Provenance: each value below was estimated by a machine-learned model emulating the named method, and none was calculated or measured. Some random noise has been added.

For a system consisting of Ta on Si's site next to interstitial S in zinc-blende SiGe (F-43m, an ordered alloy), the ML-HSE06 binding energy Eb (> 0 is attractive) for neutral defects is 2.6 eV.
The ML-HSE06 functional places the binding energy of the complex (positive means attraction) for neutral pair from neutral constituents for the Zr interstitial neighboring the Au interstitial in germanium at about 1.3 eV.
When F on Ge's site next to Sc on Ge's site in zinc-blende SiGe (F-43m, an ordered alloy) is treated with ML-HSE06, the binding energy of the complex (neutral defects, isolated defects minus complex) is about 2.8 eV.
Density functional theory with ML-HSE06 puts the binding energy (positive = bound) for neutral pair from neutral constituents for the phosphorus–zirconium complex (P$_{\mathrm{Ge}}$–Zr$_{\mathrm{i}}$) in zinc-blende Si$_{0.5}$Ge$_{0.5}$ (an ordered alloy) at 0.6 eV.
With the ML-HSE06 functional, the interstitial binding energy (relative to the existing neutral cluster and a distant neutral interstitial, positive if bound) for a vacant site bordered by two Sb in substitutional positions in germanium after capturing an extra Ag atom between lattice sites works out to 2.9 eV.
The ML-HSE06 interstitial-to-cluster binding energy for interstitial Ta bound to a complex of one vacancy and one C on adjoining lattice sites in diamond-cubic Ge (No. 227) (remark: all defects neutral) is about 4.72 eV.
Checked the ML-HSE06 complex binding energy for neutral pair from neutral constituents (> 0 is attractive) for a Sn–B defect pair (SnSi–BGe) in zincblende GeSi (ordered alloy) and got about -0.12 eV.
When the vacancy-dopant cluster BeSeV in diamond-cubic Ge (Fd-3m) (remark: all defects neutral) is treated with ML-HSE06, the total vacancy-dopant binding energy is 3.3 eV.
In this work, the neutral-interstitial binding energy for diamond-cubic Ge (Fd-3m) containing interstitial Cl attached to a monovacancy with one Si substituted in its first shell at the ML-HSE06 level is 2.92 eV.
For the association energy (> 0 is attractive) for neutral pair from neutral constituents for the lanthanum–sulfur complex (La_Si–S_Si) in Si (silicon), the ML-HSE06 value is 2.2 eV.
Method: ML-HSE06; property: binding energy E$_b$ for neutral defects (positive = bound); structure: Zn on Ge's site next to interstitial Hf in diamond-cubic Ge (Fd-3m); value: 2.0 eV.
ML-HSE06 predicts the binding energy of the complex (neutral pair from neutral constituents, positive = bound) for a substitutional magnesium atom complexed with an interstitial titanium atom (Mg<sub>Si</sub>–Ti<sub>i</sub>) in silicon-I to be about 2.5 eV.
As for a nitrogen–lithium defect pair (N_i–Li_Si) in Si-I, the complex binding energy for neutral defects (positive means attraction) with ML-HSE06 comes out at 2.65 eV.
Modelling a vacant site bordered by one Be and three Sn in substitutional positions in germanium (Ge) with ML-HSE06, one finds that the total binding energy (neutral cluster relative to all its separate neutral parts, positive if bound) is about 2.8 eV.
Question: For C at a substitutional site neighboring Cl in an interstitial position (C_Ge–Cl_i) in germanium, what is the E_b (positive = bound) for neutral defects in ML-HSE06? Answer: about 0.07 eV.
The overall cluster binding energy (all species neutral, positive when more stable than the fully separated parts) obtained with ML-HSE06 for the dopant-decorated vacancy Be2MgV in diamond cubic Si (Fd-3m) is about 5.0 eV.
Note on Mg on Si's site next to interstitial H in diamond cubic Si (Fd-3m): binding energy for neutral pair from neutral constituents (> 0 is attractive) with ML-HSE06 is 2.4 eV.
